Estimates, from a fitted model

For each compound: ML-estimated high-frequency dielectric constant; ML-estimated Debye temperature [K]; ML-estimated static dielectric constant
trigonal MnBe2Sb2 (#164): 13 295 19.4
HfBr1.6I2.4: 4.4 110 6.7
Al0.64Ag0.0104In0.1196B0.23N: 4.4 795 10.5
PdBr4: 7.0 130 6.5
Al0.3In0.7N: 5.6 478 11.1
HfNF: 4.9 416 17.4
Ge0.55C0.45Te: 13 181 16.2
Pb0.25Ge0.75F4: 2.1 239 5.8
Na0.95Li0.05I: 3.1 166 7.6
Tb2Gd2CuO7: 4.8 377 17.6
TbH4RuO5: 3.9 399 11.3
Si0.97Ge0.03: 12 605 11.6
rhombohedral Co1.9Ni0.1O3 (#167): 9 581 14.4
Ba2Mg2Fe12S22: 9 290 15.6
Cu0.92Co0.08NiF4: 2.4 411 5.3
Fe2As3Cl13: 3.7 173 6.0
Sb3BrF18: 2.1 192 4.45
Te0.012P0.988: 10 307 11.7
Na3B0.98Ga0.02O3: 2.3 459 7.8
S9V4: 15 337 23.9
Gd5Ho11O24: 3.7 384 13.4
CaLaGaS4: 5.6 284 14.3
AlSe (aluminum monoselenide): 6.3 243 8.4
Sr0.62Ca0.38CuO2: 5.9 445 14.3
Si0.98Au0.02C: 6.7 1026 10.3
BaF1.12P0.88: 4.6 277 11.6
NBr3: 4.7 121 4.89
MgIrF6: 2.5 289 4.81
ZnF1.9Br0.1: 2.3 389 7.7
In4Sb3As: 14 214 16.1
VInCuO5: 4.2 414 10.4
BaCr4Ge6Se2S13: 8 282 13.5